Machine-learning estimates, not calculations

Calculations on the Al_{Hf}-As_{Hf} complex in ordered Hf0.5Zr0.5O2 (space group Pc, monoclinic) (an ordered alloy) with ML-predicted DFT-HSE06 yield a binding energy E_b (isolated defects minus complex) for neutral defects of 3.21 eV.

Calculations on a defect pair of Si on a lattice site and interstitial vanadium in diamond (carbon) with ML-predicted DFT-HSE06 yield a binding energy E_b (isolated defects minus complex) for (Si_{C}-vanadium_{i}) (q = +2) from Si_{C} (q = 0) + vanadium_{i} (q = +2) of 0.28 eV.

With ML-estimated DFT-HSE06, we obtain for the Be_{i}-N_{i} complex in ferroelectric orthorhombic hafnia a binding energy E_b (isolated defects minus complex) for (Be_{i}-N_{i}) (q = +3) from Be_{i} (q = +2) + N_{i} (q = +1) of 0.02 eV.

With surrogate DFT-r2SCAN, we obtain for vacancy-mediated Cl diffusion on the O sublattice in yttria (space group Ia-3, cubic) (bixbyite, 1+ charge state) a migration barrier of 2.76 eV.